| Crystal | Space group | Functional | Plasma frequency [eV] |
|---|---|---|---|
| tetragonal WHf₂Si₉ | #123 | ML-DFT (r2SCAN) | 4.3 |
| tetragonal Al₂Pd₃Hf | #123 | ML-DFT (r2SCAN) | 5.9 |
| orthorhombic RhCu₂ | #63 | ML-DFT (r2SCAN) | 4.7 |
| orthorhombic Al₃CoFe | #65 | ML-DFT (r2SCAN) | 2.4 |
| RhNi9Sb2 | P4/mmm | ML-DFT (r2SCAN) | 2.9 |
| hexagonal Mn₃Hf₂O | #194 | ML-DFT (r2SCAN) | 1.9 |
| tetragonal AuCoTa | #107 | ML-DFT (r2SCAN) | 3.0 |
| Ca2Ni12Si7 | P-6 | ML-DFT (r2SCAN) | 2.6 |
| TaNi4Be | C2 | ML-DFT (r2SCAN) | 3.2 |
| tetragonal AcCa₂N | #129 | ML-r²SCAN+rVV10 | 2.8 |
| monoclinic Ga₂AuSr₂ | #12 | ML-DFT (r2SCAN) | 2.9 |
| cubic PdBaGe | #217 | ML-DFT (r2SCAN) | 2.0 |
| Sr2Ag3GaMg4 | P-4m2 | ML-DFT (r2SCAN) | 4.9 |
| tetragonal Ni₅Ga₉La₂SrGe₆ | #129 | ML-DFT (r2SCAN) | 3.5 |
| orthorhombic InGa₃Ca | #47 | ML-DFT (r2SCAN) | 5.6 |
| trigonal Bi₃Al₃Y₁₀ | #162 | ML-DFT (r2SCAN) | 1.6 |
| tetragonal NbHf₅Si₄ | #83 | ML-DFT (r2SCAN) | 3.4 |
| Sr3CaSc3In | P63/mmc | ML-DFT (r2SCAN) | 1.5 |
| Y9Nb4CN9 | Imm2 | ML-DFT (r2SCAN) | 2.9 |
| orthorhombic Ag₂AuPt₅ | #51 | ML-DFT (r2SCAN) | 4.8 |
| rhombohedral NiCa | #166 | ML-r²SCAN+rVV10 | 3.5 |
| rhombohedral Ca₂Co₂GePd | #160 | ML-DFT (r2SCAN) | 2.2 |
| trigonal Rh₃FeMnY | #164 | ML-DFT (r2SCAN) | 3.1 |
| tetragonal PtSc₃ | #121 | ML-DFT (r2SCAN) | 1.5 |